Calculated results with some random noise added

| formula | space group | case | theory | remark | result |
|---|---|---|---|---|---|
| rhombohedral LiTaO3 | - | La interstitial in the +3 charge state | approximate r2SCAN | - | diffusion barrier (within the (0 0 1) plane) 5.17 eV |
| SrTiO3 | I4/mcm | +2 state of S on O moving with a neighbouring V_O, tetragonal | approximate r2SCAN | - | activation energy for migration (in all three dimensions) 0.64 eV |
| GeO₂ | P3₁21, #152 | interstitial vanadium diffusion, α-quartz, q=+2, unpaired electrons: 3 | approximate r²SCAN | - | migration barrier (along [0 0 1]) 0.05 eV |
| Cu | - | Au(Cu) diffusing via V(Cu), fcc | approximate r2SCAN | - | rate-limiting migration barrier (in all three dimensions) 0.4 eV |
| Si3N4 | P63/m | Na_int carrying total charge +1, β-phase | approximate r2SCAN | - | activation energy for migration (along [0 0 1]) 0.06 eV |
| Al2O3 | C2/m | arsenic migration by the interstitial mechanism, θ-phase, charge -1 | approximate HSE06 | - | migration barrier (along [0 1 0]) 0.25 eV |
| zinc-blende ZnSe | - | interstitial Cl in the +1 charge state | approximate r2SCAN | - | long-range migration barrier (in all three dimensions) 0.8 eV |
| SiGe, ordered as zinc blende (the real alloy is random) | - | Ta in interstitial configuration, q = +1, unpaired electrons: 2 | approximate r2SCAN | - | hopping barrier for long-range diffusion (in all three dimensions) 1.66 eV |
| La2O3 | P-3m1 | Hf migration by the vacancy mechanism, hexagonal, on La's site, paired with a vacancy of La, charge -2 | approximate r2SCAN | - | migration enthalpy (within the (0 0 1) plane) 1.94 eV |
| anatase TiO2 | - | Sn_i with charge +4 | approximate r2SCAN | In r2SCAN a form with the displaced host atom further from the guest, or the host further rearranged, lies up to 0.2 eV below the lowest compact form | energy barrier for diffusion (excluding formation) (in all three dimensions) 1.03 eV |
| GaAs | F-43m | As-site Te with an adjacent As vacancy [+2], zinc-blende | approximate r2SCAN | The guest and the vacancy have formal charges of one sign, so they may repel, and be kept together only by the definition; The lowest form's or the saddle's largest moves, in the smaller cell and then in HSE06, add up to over 0.8 Å, so HSE06's value is less sure | migration enthalpy (in all three dimensions) 2.87 eV |
| Ta | - | vacancy-assisted Cr on Ta sites (with V_Ta), bcc | approximate r2SCAN | - | energy barrier for diffusion (excluding formation) (in all three dimensions) 1.09 eV |
| In2O3 | - | vacancy-mediated N_O (V_O partner) in charge state +1, bixbyite | approximate r2SCAN | - | long-range migration barrier (in all three dimensions) 1.58 eV |
| α-quartz SiO2 | - | Fe interstitial with charge +2, unpaired electrons: 4 | approximate HSE06 | - | activation energy for migration (along [0 0 1]) 0.17 eV |
| germanium | - | P on Ge moving with a neighbouring V_Ge in the -2 charge state, unpaired electrons: 1 | approximate r2SCAN | At the lowest form or the saddle a carrier is only weakly bound, and spreads over much of the supercell | hopping barrier for long-range diffusion (in all three dimensions) 1.48 eV |
| YF3 | Pnma | H in interstitial configuration carrying total charge -1, orthorhombic | approximate r2SCAN | - | long-range migration barrier (in all three dimensions) 0.87 eV |